Surrogate-model predictions

1. film of LiZn(100) on Ni3Sn4(100): estimated r²SCAN+rVV10 interface separation energy 2.34 J/m^2
2. film of Ti9Se2(010) on SiO2(001) [P4_12_12]: estimated r²SCAN+rVV10 (remark: this method failed a lab check: work of separation) interface separation energy 2.13 J/m^2
3. film of RhSi(100) on HfGeO4(001): estimated r²SCAN+rVV10 (remark: this method failed a lab check: work of separation) interface separation energy 1.08 J/m^2
4. film of LaMg3(111) on Li2Te(110): estimated r²SCAN+rVV10 (remark: this method failed a lab check: work of separation) interface separation energy 0.74 J/m^2
5. Zn(0001)/Mo2N(100) stack: estimated r²SCAN+rVV10 (remark: this method has passed no lab check, and failed one on pairs that react) work of interfacial separation per unit area 2.4 J/m^2
6. Fm-3m Pt(111) on Immm LiC(011): estimated r²SCAN+rVV10 (remark: this method failed a lab check: work of separation) interface separation energy 2.19 J/m^2
7. film of Al(111) on tetragonal BaTiO3(100): estimated r²SCAN+rVV10 (remark: this method failed a lab check: work of separation) interface separation energy 1.39 J/m^2
8. film of CrSb(0001) on YCu5(0001): estimated r²SCAN+rVV10 interface separation energy 2.19 J/m^2
9. film of Co2Si(101) on TlInTe2(110): estimated r²SCAN+rVV10 (remark: this method failed a lab check: work of separation) interface separation energy 1.88 J/m^2
10. W(110)/ScPO4(100) stack: estimated r²SCAN+rVV10 (remark: this method failed a lab check: a work of adhesion's change between two substrates) work of interfacial separation per unit area 1.01 J/m^2
11. film of SrPd5(10-10) on ZrSi(001): estimated r²SCAN+rVV10 interface separation energy 4.07 J/m^2
12. film of K2Se3(010) on Rh2O3(100): estimated r²SCAN+rVV10 interface separation energy 1.53 J/m^2